Surrogate-model predictions

Calculations on Ca occupying one Ga site in the first coordination shell of a single Se atom replacing As in zinc-blende GaAs with estimated HSE06 yield a binding energy (positive if they attract) (Fermi level at the conduction band's bottom) of 0.66 eV.
With ML-predicted HSE06, we obtain for a single Li atom replacing Hf and a vacant O site on neighbouring sites in m-HfO2 (remark: shallow levels aren't counted) a -2/-3 transition level relative to the CBM (downward) of 0.43 eV.
Calculations on beryllium at an yttrium site next to a vacancy on the oxygen site in C-type Y2O3 with ML-predicted HSE06 yield a binding energy at E_F = mid-gap of 1.82 eV.
Calculations on Cl substituting for N adjacent to W at a site normally held by Ga in hexagonal GaN with surrogate HSE06 yield a binding energy of the 0 complex of 0.94 eV.
With surrogate r2SCAN, we obtain for Lu interstitial in the +3 charge state in β-Si3N4 an activation energy for migration of 0.33 eV.
Calculations on the +4 state of Se_i in HfZrO4 (ordered ferroelectric) with estimated r2SCAN yield a long-range migration barrier of 2.1 eV.
With ML-estimated HSE06, we obtain for a F_C substitution next to indium in place of one carbon atom in 4H-SiC in P63mc (remark: shallow levels aren't counted) a +2/+1 thermodynamic level (from VBM) of 1.23 eV.
With surrogate HSE06, we obtain for the S_O-Mn_i complex in β-Ga2O3 a binding energy (positive if they attract) (S_O(0) + Mn_i(+3) → S_O–Mn_i(+3)) of 0.03 eV.
Calculations on an extra, interstitial sodium atom beside calcium on the zirconium site in monoclinic ZrO2 with surrogate HSE06 yield a complex binding energy with E_F at the conduction band's bottom of 0.51 eV.
With ML-predicted HSE06, we obtain for Ge(i) carrying total charge +4 in ZrSiO4 in I41/amd (zircon-type) a kinetic barrier to long-range diffusion of 1.16 eV.
With ML-predicted HSE06, we obtain for a complex of an Y atom occupying a La site and the La vacancy in rhombohedral LaAlO3 a binding energy (positive if they attract) (Y_La(0) + v_La(-1) → Y_La–v_La(-1)) of 0.2 eV.
Calculations on one P atom in place of a host Si atom in the first coordination shell of interstitial Na in orthorhombic Si2N2O with surrogate HSE06 yield an energy gain upon P_Si(-1) + Na_i(-1) → P_Si–Na_i(-2) of 2.09 eV.
Calculations on Se on Si's site next to interstitial Mn in diamond cubic Si with ML-HSE06 yield a binding energy (Fermi level at the valence band's top) of -0.53 eV.
With ML-HSE06, we obtain for a Be atom occupying an In site beside a Ba_Ga substitution in InGaZnO4 in P2/m (an ordered alloy) (remark: shallow levels aren't counted) a ε(0/-1) − E_V of 1.27 eV.
With estimated HSE06, we obtain for the B_Si-Hf_Si pair in alpha-quartz SiO2 in P3221 a binding energy of the complex formed via B_Si(+1) + Hf_Si(0) → B_Si–Hf_Si(+1) of 0.59 eV.
With surrogate HSE06, we obtain for a complex of a chlorine atom occupying a nitrogen site and tellurium on the nitrogen site in wurtzite AlN (remark: shallow levels aren't counted) a E(+3/+1) − E_VBM of 4.19 eV.